{"compound": "amorphous H67N33 at 2.583 g/cm³", "method": "ML-r2SCAN", "remark": "a learned potential made the glass", "dielectric constant κ (static)": 7.16}
{"compound": "PdAg4Au7", "space_group": "P2/m", "system": "(001) surface", "method": "ML-PBEsol", "surface energy σ [J m-2]": 1.04}
{"compound": "P4₂/mnm MoO₂ (100)/F4̄3m InP (100)", "method": "ML-r2SCAN+rVV10 with HSE06 band edges", "remark": "this method failed a lab check", "n-type Schottky barrier [eV]": 0.79}
{"compound": "amorphous P0.7Al0.3O2.2 on GaAs", "method": "ML-r2SCAN with hybrid band edges", "remark": "a learned potential made the glass; this method failed a lab check", "conduction-band offset ΔEc (P₀.₇Al₀.₃O₂.₂ relative to GaAs) [eV]": 4.05}